Learned estimates of DFT results for real and hypothetical materials.

1. iron indium sulfide (FeIn2S4) in #121, at 300 K: ML-r²SCAN+rVV10 percentage of κ_lat carried by phonon coherences 0.9